About these data: all values are estimated by a machine-learned model of the named method and are neither calculated nor measured. Some random noise has been added.

For the work of separation of a layer of ruthenium(0001) on a substrate of C-ended tungsten carbide-structured tungsten carbide (0001) with 5.5 atoms/nm² of hydrogen sandwiched between them (remark: not checked against measurements), ML-predicted r²SCAN yields 3.77 J/m^2.
Method: ML-predicted r²SCAN; property: relaxed separation energy per unit area; structure: titanium dioxide (110) (rutile type) coated with antimony(0001), with an amount of sulfur equivalent to 2.00 ML at the boundary (remark: not checked against measurements); value: about 0.02 J/m^2.
The separation energy per unit area (after relaxation, impurity kept on the side that minimizes the energy) for iron(110)/delafossite-structured PtCoO2(11-20) with 0.38 ML of silicon between film and substrate (remark: not checked against measurements), according to ML-predicted r²SCAN, is 2.5 J/m^2.
The relaxed work of separation (cost per unit area of detaching the film, with the impurity on the more favourable face) that ML-predicted r²SCAN+rVV10 assigns to tin(100) on scheelite-structured hafnium germanate (001) with a sheet density of 2.1e14 chlorine atoms per cm² between them (remark: this method failed a lab check: a work of adhesion's change between two substrates) is 0.3 J/m^2.
Evaluating the relaxed interfacial work of separation for the Al3Sc(111)/rutile-structured magnesium fluoride (110) interface after the addition of 1.3e15 fluorine atoms per square centimetre (remark: this method failed a lab check: a work of adhesion's change between two substrates) with ML-predicted r²SCAN+rVV10 gives 0.65 J/m^2.
The ML-predicted r²SCAN+rVV10 interfacial work of separation (both surfaces relaxed, impurity retained by the one that binds it more strongly) for osmium(0001)/tantalum nitride (10-11) (ε-TaN type) with zirconium at a coverage of 0.12 ML between film and substrate (remark: this method has passed no lab check, and failed one on pairs that react) is about 3.1 J/m^2.
Result for a layer of gold(111) on a substrate of wolframite-structured magnesium tungstate (010) with 0.75 ML of carbon sandwiched between them (remark: this method failed a lab check: a work of adhesion's change between two substrates), ML-predicted r²SCAN+rVV10 level, interfacial work of separation (both surfaces relaxed, impurity retained by the one that binds it more strongly): 0.5 J/m^2.
Applied to the tungsten(110)/δ-MoN-structured molybdenum mononitride (10-11) stack with 4.7e14 atoms/cm² of chlorine between the layers (remark: this method has passed no lab check, and failed one on pairs that react), ML-predicted r²SCAN+rVV10 gives the interfacial work of separation as 0.7 J/m^2.
Turning to platinum(111) deposited over 4.1 magnesium atoms per square nanometre on rock salt-structured lithium chloride (110) (remark: not checked against measurements), the ML-predicted r²SCAN relaxed separation work amounts to 1.06 J/m^2.
The work of separation (relaxed separated slabs minus the joined interface, per unit area, with the impurity on its preferred side) that ML-predicted r²SCAN assigns to the bismuth(0001)/B-ended aluminium diboride-structured hafnium diboride (0001) stack with phosphorus at 1.57 monolayer coverage between the layers (remark: not checked against measurements) is 0.1 J/m^2.
For reference, the ML-predicted r²SCAN relaxed adhesion energy (work per area to split the interface, minimized over which surface keeps the impurity) for a film of sodium(110) on ruthenium diboride-structured osmium diboride (110) with 9.0 atoms of oxygen per square nanometre at the interface (remark: not checked against measurements) is 2.2 J/m^2.
For a film of silver(111) on silica(001) (α-cristobalite type) with 11.8 atoms/nm² of oxygen at the interface (remark: this method failed a lab check: a work of adhesion's change between two substrates), the ML-predicted r²SCAN+rVV10 work of adhesion (energy per area to part the interface into relaxed surfaces, leaving the impurity where the energy is lower) is 1.70 J/m^2.
Here the relaxed work of separation (cost per unit area of detaching the film, with the impurity on the more favourable face) for the rhodium(111)/lithiophosphate-structured lithium phosphate (110) stack with 3.9e14 boron atoms per square centimetre between the layers (remark: not checked against measurements) is given by ML-predicted r²SCAN as 0.67 J/m^2.
The ML-predicted r²SCAN result for the interfacial work of separation of silver(111) bonded to titanium disilicide (111) (C49 type) with a sheet density of 1.3e15 fluorine atoms per cm² in between (remark: not checked against measurements) is about 0.4 J/m^2.
System: the interface between tin(100) and niobium monoxide-structured niobium monoxide (110) containing 6.0e14 atoms/cm² of chromium (remark: this method has passed no lab check, and failed one on pairs that react); functional: ML-predicted r²SCAN+rVV10; relaxed interfacial work of separation: about 2.8 J/m^2.
[ML-predicted r²SCAN] The separation energy per unit area (after relaxation, impurity kept on the side that minimizes the energy) for indium(101) on Al-ended γ-LiAlO2-structured lithium aluminate (101) with fluorine at a dose of 1.4e15 cm^-2 trapped beneath the film (remark: not checked against measurements) is about 1.6 J/m^2.
Here the separation energy per unit area (after relaxation, impurity kept on the side that minimizes the energy) for titanium nitride (001) in contact with tantalum nitride (10-10) (tungsten carbide type) across an interface containing 7.1 atoms/nm² of carbon (remark: not checked against measurements) is given by ML-predicted r²SCAN as 0.5 J/m^2.
Property: separation energy per unit area (after relaxation, impurity kept on the side that minimizes the energy); system: the platinum(001)/Sr-ended orthorhombic perovskite-structured strontium hafnate (101) interface with 4.5e14 atoms/cm² of oxygen (remark: not checked against measurements); ML-predicted r²SCAN value: 1.0 J/m^2.
